Neural-network predictions for possibly hypothetical materials.

[ML-DFT-r2SCAN] orthorhombic La₄ZnInGaCu in Amm2: free-carrier plasma frequency = 2.32 eV
[ML-DFT-r2SCAN] triclinic SrLaRu₃ in P1: free-carrier plasma frequency = 1.94 eV
[ML-DFT-r2SCAN] monoclinic Sc₃CoSn₃ in C2/m: free-carrier plasma frequency = 1.78 eV
[ML-DFT-r2SCAN] tetragonal CaPt₂Al₂ in P4/nmm: free-carrier plasma frequency = 4.77 eV
[ML-DFT-r2SCAN] Ca3Ni3In in Cmcm: free-carrier plasma frequency = 3.12 eV
[ML-DFT-r2SCAN] monoclinic YAl₂CuNi₃W in Pm: free-carrier plasma frequency = 2.96 eV
[ML-DFT-r2SCAN] orthorhombic V₄NbFe₃ in Pmmm: free-carrier plasma frequency = 4.37 eV
[ML-DFT-r2SCAN] orthorhombic CaMgAuAl in Amm2: free-carrier plasma frequency = 4.59 eV
[ML-DFT-r2SCAN] orthorhombic SrAu₁₀Al₂ in Fmmm: free-carrier plasma frequency = 4.88 eV
[ML-DFT-r2SCAN] orthorhombic Sc₂CrCo₃ in C222: free-carrier plasma frequency = 2.47 eV
[ML-DFT-r2SCAN] tetragonal ErFe₄Al₉Si₆ in P4₂/nmc: free-carrier plasma frequency = 0.91 eV
[ML-r2SCAN+rVV10, from the Fermi surface] TaV11Te18 in I4/m: average Drude plasma frequency = 0.99 eV